crystal & functional & remark & W$_{sep}$ [J/m²] \\
\hline
Al(111) on B-ended Ta2B(001) (CuAl2 structure) & ML-r2SCAN+rVV10 & this method failed a lab check & 3.24 \\
Zn(0001)/β-gallia-structured Ga$_{2}$O$_{3}$(100) interface & ML-r2SCAN+rVV10 & this method failed a lab check & 0.49 \\
Ce(111)/RuB$_{2}$(210) interface & ML-r2SCAN+rVV10 & this method failed a lab check & 3.77 \\
Re(0001) on Ti-ended Ti2AlC(0001) (211 MAX structure) & ML-r2SCAN+rVV10 & this method failed a lab check & 5.46 \\
In(101)/HfN(110) interface & ML-r2SCAN+rVV10 & this method failed a lab check & 2.25 \\
Na(110)/YTaO$_{4}$(010) interface & ML-r2SCAN+rVV10 & this method failed a lab check & 0.49 \\
Ti(0001)/RuSi(110) interface & ML-r2SCAN+rVV10 & this method failed a lab check & 4.68 \\
Ir(111)/RhSi(110) interface & ML-r2SCAN+rVV10 & this method failed a lab check & 3.91 \\
Pd(111)/corundum-structured Al$_{2}$O$_{3}$(11$\bar{2}$0) interface & ML-r2SCAN+rVV10 & this method failed a lab check & 1.30 \\
Mg(0001)/B-terminated HfB$_{2}$(0001) interface & ML-r2SCAN+rVV10 & this method failed a lab check & 3.74 \\
Ca(111)/MoSi$_{2}$(110) interface & ML-r2SCAN+rVV10 & this method failed a lab check & 2.13 \\
CuZn(110)/Al-terminated Ti$_{3}$AlC$_{2}$(0001) interface & ML-r2SCAN+rVV10 & this method failed a lab check & 2.76 \\
Bi(0001)/Ta-terminated Ta$_{2}$N(0001) interface & ML-r2SCAN+rVV10 & this method failed a lab check & 1.98 \\
Sb(0001)/Ta$_{2}$B(101) interface & ML-r2SCAN+rVV10 & this method failed a lab check & 2.34 \\
W(110)/SnO$_{2}$(101) interface & ML-r2SCAN+rVV10 & this method failed a lab check & 3.67 \\
Cr(110)/Mo$_{5}$Si$_{3}$(101) interface & ML-r2SCAN+rVV10 & this method failed a lab check & 4.34 \\
Ni(001) on BaWO4(001) (scheelite structure) & ML-r2SCAN+rVV10 & this method failed a lab check & 1.01 \\
CuPd(110)/Pd$_{2}$Si(0001) interface & ML-r2SCAN+rVV10 & this method failed a lab check & 3.19 \\
Ca(001) on Ti-ended TiB2(0001) (aluminium diboride structure) & ML-r2SCAN+rVV10 & this method failed a lab check & 2.00 \\
Au(111)/CaMoO$_{4}$(001) interface & ML-r2SCAN+rVV10 & this method failed a lab check & 0.45 \\
Cu(001) on SrO(110) (rock salt structure) & ML-r2SCAN+rVV10 & this method failed a lab check & 1.37 \\
Pt(001)/LiYF$_{4}$(112) interface & ML-r2SCAN+rVV10 & this method failed a lab check & 0.52 \\
Ni(001) on Li2O(110) (antifluorite structure) & ML-r2SCAN+rVV10 & this method failed a lab check & 1.53 \\
Ce(001)/corundum-structured Ga$_{2}$O$_{3}$(11$\bar{2}$0) interface & ML-r2SCAN+rVV10 & this method failed a lab check & 2.92 \\
Au(111)/Sn-terminated CaSnO$_{3}$(010) interface & ML-r2SCAN+rVV10 & this method failed a lab check & 1.16 \\
RuAl(110)/WO$_{2}$(111) interface & ML-r2SCAN+rVV10 & this method failed a lab check & 2.19 \\
Nb(110) on ThO2(110) (fluorite structure) & ML-r2SCAN+rVV10 & this method failed a lab check & 1.50 \\
Au(001)/Si-terminated Ti$_{3}$SiC$_{2}$(0001) interface & ML-r2SCAN+rVV10 & this method failed a lab check & 2.86 \\
Ag(001) on Mo2N(101) (anti-anatase structure) & ML-r2SCAN+rVV10 & this method failed a lab check & 2.13 \\
Nb(110) on C-ended MoC(0001) (tungsten carbide structure) & ML-r2SCAN+rVV10 & this method failed a lab check & 6.59 \\
TiN(001) on B-ended AlB2(10−14) (aluminium diboride structure) & ML-r2SCAN+rVV10 & this method failed a lab check & 1.66 \\
CuAu(101) on C-ended Ti3AlC(001) (antiperovskite structure) & ML-r2SCAN+rVV10 & this method failed a lab check & 2.86 \\